Estimates from a network trained on simulations for real and hypothetical materials (not calculations)

compound & symmetry & case & functional & remark & result \\
\hline
titanium aluminum boride (Ti3Al4B5) & Fmm2 & - & ML-DFT (r2SCAN) & - & elastic constant (C11) 408 GPa \\
intermetallic ScHf12Al3 & P4/mmm & - & ML-DFT (r2SCAN) & - & plasmonic quality −ε1/ε2 at 633 nm 0.18 \\
Ba4Te3Se & P2/c & - & ML-r²SCAN+rVV10 and r²SCAN & - & mean longitudinal polar phonon 17.7 meV \\
intermetallic MgZrNi2 & Fm-3m & - & ML-DFT (r2SCAN) & - & Poisson ratio 0.314 \\
Ga2CuMnO6 & P21/c & - & ML-r²SCAN+U & - & distance to the next conduction band of its spin 0.01 eV \\
Y3Au4Cd2 & P-62m & - & ML-DFT (r2SCAN) & - & sunlight absorbed by an opaque piece 38.8 % \\
intermetallic TiCoIrCa & I-4m2 & - & ML-DFT (r2SCAN) & - & hydrostatic bulk modulus 100 GPa \\
Ca2La2Ag5RuF18 & R3 & - & ML-DFT (r2SCAN) & - & predicted least direct gap with spin-orbit coupling 0.88 eV \\
Si2Se3 & P3_221 & - & ML-rev-vdW-DF2 & - & net magnetic moment 0.000 μB per atom \\
Ba2TiS4 & P21/m & Mn on Ti's site & ML-r²SCAN+rVV10 with HSE06 band edges & further charges may be stable & transition level below conduction band (0/-1) 1.62 eV \\
tin(II) metaphosphate & C2/c & - & ML-DFT (r2SCAN) & - & total infrared intensity 8171 km/mol \\
RbAsPCO5 & P2_1 & - & ML-r²SCAN with spin–orbit coupling & - & valence spin splitting 0.47 meV \\
H30C30N2O7F2 & P2_1/m & - & ML-r²SCAN+rVV10 & - & elastic constant (C66) 7.1 GPa \\
intermetallic Sc3Ru & P4/mmm & - & ML-DFT (r2SCAN) & - & elastic constant (C66) 41.1 GPa \\
Ir2Nb6Pd & C2/m & - & ML-DFT (r2SCAN) & - & least unscreened plasma energy over polarisations 3.36 eV \\
Rb2MnTe3O11 & R3 & - & ML-r²SCAN+U & - & electron mass (in the ab plane) 0.45 m_e \\